Estimates for ideal, clean interfaces

compound & theory & remark & work of separation [J/m²] \\
\hline
LuIr2 (100) (Fd-3m) on a MnGa (001) (P4/mmm) substrate & estimated r²SCAN+rVV10 & - & 4.2 \\
Pbca PdSe2(001) on F-43m InP(100) & estimated r²SCAN+rVV10 & - & 0.6 \\
W (110) (Im-3m) on a SrBr2 (100) (P4/n) substrate & estimated r²SCAN+rVV10 & this method failed a lab check: work of separation & 0.8 \\
YIr2 (100) (Fd-3m) on a Pb (100) (Fm-3m) substrate & estimated r²SCAN+rVV10 & - & 2.2 \\
Pm-3m TiRu(111) on P63/mmc Mg(0001) & estimated r²SCAN+rVV10 & - & 2.9 \\
YAg (111) (Pm-3m) on a MoTe2 (0001) (P63/mmc) substrate & estimated r²SCAN+rVV10 & this method failed a lab check: work of separation & 1.1 \\
Ti2O3 (0001) (R-3c) on a ZnTiO3 (0001) (R-3) substrate & estimated r²SCAN+rVV10 & this method failed a lab check: work of separation & 3.1 \\
Pm-3m LaZn(100) on Fd-3m PrPt2(100) & estimated r²SCAN+rVV10 & - & 3.1 \\
Ba3SnO (100) (Pm-3m) on a Sr3Ti2O7 (001) (I4/mmm) substrate & estimated r²SCAN+rVV10 & this method failed a lab check: work of separation & 1.2 \\
La (0001) (P63/mmc) on a Nd2O3 (0001) (P-3m1) substrate & estimated r²SCAN+rVV10 & this method failed a lab check: work of separation & 1.5 \\
Ir (100) (Fm-3m) on a Cu2ZnSnS4 (001) (I-4) substrate & estimated r²SCAN+rVV10 & this method failed a lab check: work of separation & 2.3 \\
MgTiO3 (0001) with a Na (110) overlayer & estimated r²SCAN+rVV10 & this method failed a lab check: a work of adhesion's change between two substrates & 1 \\
I4/mcm W5Si3(100) on R-3m B(01-12) & estimated r²SCAN+rVV10 & this method failed a lab check: work of separation & 3.3 \\
Ni2Si (101) with an AgMg (110) overlayer & estimated r²SCAN+rVV10 & this method has passed no lab check, and failed one on pairs that react & 2.6 \\
Al (100) (Fm-3m) on a Bi4Se3 (0001) (R-3m) substrate & estimated r²SCAN+rVV10 & - & 0.6 \\
Mg (0001) (P63/mmc) on a Sc2Te3 (001) (Fddd) substrate & estimated r²SCAN+rVV10 & this method failed a lab check: work of separation & 0.6 \\
ScN (100) (Fm-3m) on a BeO (11-20) (P63mc) substrate & estimated r²SCAN+rVV10 & - & 2.5 \\
TaS2 (0001) (P63/mmc) on an InPO4 (001) (Cmcm) substrate & estimated r²SCAN+rVV10 & this method failed a lab check: work of separation & 0.5 \\
MgO (110) with a V (110) overlayer & estimated r²SCAN+rVV10 & this method failed a lab check: a work of adhesion's change between two substrates & 2.9 \\
Pm-3m HfRu(100) on P21/m ZrSe3(001) & estimated r²SCAN+rVV10 & this method failed a lab check: work of separation & 3.3 \\
La2O2Se (0001) (P-3m1) on a SrMoO4 (101) (I41/a) substrate & estimated r²SCAN+rVV10 & - & 0.8 \\
Cmcm TaB(111) on P42/mnm Ti2N(111) & estimated r²SCAN+rVV10 & - & 4.5 \\
TiN (100) (Fm-3m) on a Cu6Sn5 (110) (C2/c) substrate & estimated r²SCAN+rVV10 & - & 1.3 \\
Fe4N (111) (Pm-3m) on a ScAs (100) (Fm-3m) substrate & estimated r²SCAN+rVV10 & - & 2.5 \\
NbTe4 (111) (P4/mcc) on a HfW2 (111) (Fd-3m) substrate & estimated r²SCAN+rVV10 & - & 3.3 \\
Fm-3m Co2FeAl(100) on P4/mmm K2PdCl4(111) & estimated r²SCAN+rVV10 & this method failed a lab check: work of separation & 1.4 \\
Ag3AsS4 (010) (Pmn21) on a KLaO2 (0001) (R-3m) substrate & estimated r²SCAN+rVV10 & - & 0.3 \\
LaPt2 (100) (Fd-3m) on a FePt (100) (P4/mmm) substrate & estimated r²SCAN+rVV10 & - & 3.2 \\
ScAl3 (110) (Pm-3m) on a BaO (100) (Fm-3m) substrate & estimated r²SCAN+rVV10 & this method failed a lab check: work of separation & 1.5 \\
Fm-3m Fe3Al(100) on I4/mmm RbAgO(110) & estimated r²SCAN+rVV10 & this method failed a lab check: work of separation & 1.4 \\
Nb (110) (Im-3m) on a TaS2 (0001) (P63/mmc) substrate & estimated r²SCAN+rVV10 & - & 2.9 \\
Ir (100) (Fm-3m) on a LaOCl (001) (P4/nmm) substrate & estimated r²SCAN+rVV10 & this method failed a lab check: work of separation & 0.7 \\